# ML estimates (not simulated directly)

At the ML-HSE06 level, the (10-1) surface of double perovskite La2MgSnO6 (from the bulk band edges) shows an E_vac − E_CBM of 1.30 eV.
At the ML-r²SCAN level, KNa5(PO4)2 [No. 4] shows an electron density-of-states effective mass of 0.52 m_0.
According to ML-r²SCAN+rVV10, La2Se5 [No. 63] has an elastic constant C44 of 20.9 GPa.
According to ML-r²SCAN, Ni9PdZn2 [No. 123] has a transport spin polarisation of 45 %.
At the ML-r²SCAN with HSE06 band edges level, an O monovacancy in Sc4Al2O9 [No. 165] (growth conditions giving the lowest defect formation energy) (remark: further charges may be stable) shows an E_form at the VBM (q = +2) of -6.36 eV.
At the ML-r²SCAN+rVV10 level, YTaO4 (001) [P2/c] on CuInS2 (110) [I-42d] shows a dipole potential step across the interface of -0.25 eV.
At the ML-r²SCAN level, Sr2CuCrO3Se [P4/nmm] shows an upper limit of the phonon spectrum of 714 cm-1.
According to ML-r²SCAN, ZrSi2N4 [No. 82] has a Δn of 0.063.